Approximate values from a learned model for possibly hypothetical materials (not simulated directly).

We ran ML-DFT (PBEsol) on the (201) surface of ZrCoAl (space group Pmma) and found that its WF is 4.1 eV.

When a-AlBOxNy (Al:B = 58:42, O:N = 77:23) is calculated with ML-r2SCAN+rVV10 (remark: a learned potential made the glass), the gravimetric density is 2.7 g/cm^3.